Approximate values from a learned model for materials that may not exist:

At the ML-DD-r²SCANH with spin-orbit coupling level, HgInAl4As5Te (Pmc21) shows an energy by which the lowest direct gap exceeds the band gap with the DD-r2SCANH functional of 0.00 eV.
According to ML-DD-r²SCANH with spin-orbit coupling, monoclinic Mo<sub>2</sub>BiAgO<sub>8</sub> (C2/m, no. 12) has an energy by which the lowest direct gap exceeds the band gap with the DD-r2SCANH functional of 0.08 eV.
According to ML-DD-r²SCANH with spin-orbit coupling, Ba2AcTbAg2Se6 (Cm) (remark: 4f levels left out) has an energy by which the lowest direct gap exceeds the band gap with the DD-r2SCANH functional of 0.22 eV.
At the ML-DD-r²SCANH with spin-orbit coupling level, monoclinic Li<sub>4</sub>As<sub>2</sub>O<sub>7</sub> (C2/c, no. 15) shows an energy by which the lowest direct gap exceeds the band gap with the DD-r2SCANH functional of 0.03 eV.
According to ML-DD-r²SCANH with spin-orbit coupling, orthorhombic RaCl<sub>2</sub>O<sub>6</sub> (Pbcn, no. 60) has an energy by which the lowest direct gap exceeds the band gap with the DD-r2SCANH functional of 0.04 eV.
At the ML-DD-r²SCANH with spin-orbit coupling level, orthorhombic BaAs<sub>2</sub>O<sub>6</sub> (Pbca, no. 61) shows an energy by which the lowest direct gap exceeds the band gap with the DD-r2SCANH functional of 0.02 eV.
According to ML-DD-r²SCANH with spin-orbit coupling, Li2HgSiSe3S (Cm) has an energy by which the lowest direct gap exceeds the band gap with the DD-r2SCANH functional of 0.09 eV.
At the ML-DD-r²SCANH with spin-orbit coupling level, tetragonal GaZn<sub>2</sub>AsN<sub>4</sub> (I-4, no. 82) shows an energy by which the lowest direct gap exceeds the band gap with the DD-r2SCANH functional of 0.00 eV.
According to ML-DD-r²SCANH with spin-orbit coupling, Rb2SiO3 (C2/m) has an energy by which the lowest direct gap exceeds the band gap with the DD-r2SCANH functional of 0.06 eV.
At the ML-DD-r²SCANH level, monoclinic Al<sub>6</sub>Sc<sub>4</sub>CaO<sub>16</sub> (Cm, no. 8) shows an energy by which the lowest direct gap exceeds the band gap with the DD-r2SCANH functional of 0.05 eV.
According to ML-DD-r²SCANH with spin-orbit coupling, Ag2TlBS4 (I-4) has an energy by which the lowest direct gap exceeds the band gap with the DD-r2SCANH functional of 0.07 eV.
At the ML-DD-r²SCANH with spin-orbit coupling level, orthorhombic AlHgYSe<sub>4</sub> (Imma, no. 74) shows an energy by which the lowest direct gap exceeds the band gap with the DD-r2SCANH functional of 0.00 eV.